Compound  Symmetry  Method  Resistivity ρ at 300 K [μΩ cm]
trigonal TiHf$_{2}$N$_{3}$  P$\bar{3}$m1  ML-r²SCAN  24.3
cubic TiCuMg$_{2}$  Fm$\bar{3}$m  ML-GGA-PBEsol  36.7
cubic TmFePt4  F-43m, #216  ML-GGA-PBEsol  48
HfNbGaC  P-3m1  ML-r²SCAN  28.9